Values estimated by a neural network for possibly hypothetical materials

With ML-r2SCAN+rVV10, we obtain for FeHfZrS5 (space group P4/nmm) an unscreened plasma frequency of 1.68 eV.
Calculations on Tl6Si5Pt4Rh6 (space group P1, #1) with ML-r2SCAN meta-GGA yield an unscreened plasma frequency of 2.51 eV.
Calculations on BiInIrO6 (space group P-31c) with ML-r2SCAN meta-GGA yield an unscreened plasma frequency of 1.17 eV.
With ML-r2SCAN meta-GGA, we obtain for TaV2N (space group P63/mmc, #194) an unscreened plasma frequency of 3.22 eV.